A fitted model's guesses (not simulated directly)

With ML-r2SCAN+U, we obtain for the (010) TiVO<sub>3</sub> surface (Cmcm) (from the bulk band edges) an IP of 4.5 eV. Calculations on NiCoGaO<sub>4</sub> (P4<sub>1</sub>22) with ML-HSE06 yield an estimated bandgap of 3.5 eV. Calculations on TlVWO<sub>6</sub> (P-31c) with ML-r2SCAN+U yield a hole effective mass of 0.8 m₀. Calculations on Pb (111) in contact with LiTaO<sub>3</sub> (10−10) with ML-r2SCAN+rVV10 (remark: this method failed a lab check) yield a work of separation of 0.3 J/m^2. Calculations on Th<sub>3</sub>MoN<sub>6</sub> (Cmc2<sub>1</sub>) with ML-r²SCAN yield an average lattice thermal conductivity κ<sub>L</sub> at room temperature without isotope scattering (Boltzmann transport equation, r2SCAN) of 5 W m-1 K-1. With ML-r²SCAN, we obtain for the Be<sub>4</sub>B–diamond (110) interface an energy per unit interface area of 3.6 J/m^2. Calculations on the (011) Nb<sub>7</sub>Co<sub>6</sub>N<sub>12</sub> surface (Immm) with ML-r2SCAN+rVV10 yield a workfunction of 4.4 eV. With ML-r2SCAN with hybrid band edges, we obtain for a-Zr<sub>0.6</sub>Ti<sub>0.4</sub>O<sub>1.22</sub>N<sub>0.52</sub> on 4H-SiC (remark: a learned potential made the glass; this method failed a lab check) an electron tunneling barrier of -0.7 eV. With ML-r2SCAN+rVV10, we obtain for ordered Mg<sub>0.25</sub>Zn<sub>0.75</sub>Te (P-4m2) (absolute temperature 300 K) a κ<sub>lat</sub> without phonon-isotope scattering of 13 W m-1 K-1. With ML-RPBE, we obtain for the (110) MnNi surface (Pm-3m) a carbon adsorption energy calculated with the RPBE functional of 1.9 eV. Calculations on the (110) Ba<sub>9</sub>Ca<sub>6</sub>Nb<sub>5</sub>As<sub>15</sub>O<sub>5</sub> surface (C2) (from the bulk band edges) with ML-HSE06 yield an IP of 3.9 eV. With ML-r²SCAN, we obtain for the (001) MgV<sub>4</sub>ZnO<sub>12</sub> surface (Amm2) (from the bulk band edges) an IP of 8.1 eV. With ML-HSE06, we obtain for a (010)-oriented surface of AlP<sub>3</sub>O<sub>9</sub> (aluminum metaphosphate) (Cc) (from the bulk band edges) an IP of 11.1 eV. Calculations on Sr<sub>2</sub>V<sub>3</sub>GaO<sub>11</sub> (Ima2) with ML-r²SCAN yield a high-frequency dielectric constant of 4.5. With ML-r2SCAN+rVV10 with HSE06 band edges, we obtain for the Al (111)–monolayer SnSe<sub>2</sub> interface (remark: this method failed a lab check) a Schottky barrier to the conduction band of 0.4 eV. Calculations on a Mg<sub>2</sub>GeO<sub>4</sub> (110)/SiGe (110) stack with ML-r2SCAN+rVV10 (remark: this method failed a lab check) yield a work of separation of 2.2 J/m^2.